Surrogate-model predictions

| compound | symmetry | case | method | remark | result |
|---|---|---|---|---|---|
| MgO | - | F_O-V_O | ML-predicted HSE06 | shallow levels aren't counted | E_CBM - E(3+/2+) 4.32 eV |
| zinc-blende ZnS | - | As_Zn-Na_Zn | ML-HSE06 | shallow levels aren't counted | E_CBM - E(−/2−) 0.71 eV |
| monoclinic ZrO2 | P21/c | Ge_Zr-In_Zr | ML-HSE06 | shallow levels aren't counted | E_CBM - E(0/−) 4.35 eV |
| bixbyite In2O3 | - | S_O-V_In | ML-predicted HSE06 | shallow levels aren't counted | E_CBM - E(3+/2+) 0.92 eV |
| alpha-quartz SiO2 | P3221 | B_Si-V_Si | ML-HSE06 | shallow levels aren't counted | E_CBM - E(2−/3−) 2.62 eV |
| zinc-blende GaP | F-43m | Si on Ga's site next to interstitial Li | ML-estimated HSE06 | shallow levels aren't counted | E_CBM - E(2+/0) 0.13 eV |
| hexagonal BN | - | K_B-H_i | ML-predicted HSE06 | shallow levels aren't counted | E_CBM - E(0/−) 3.96 eV |
| zinc-blende InP | F-43m | interstitial H next to interstitial K | surrogate HSE06 | shallow levels aren't counted | E_CBM - E(2+/0) 0.43 eV |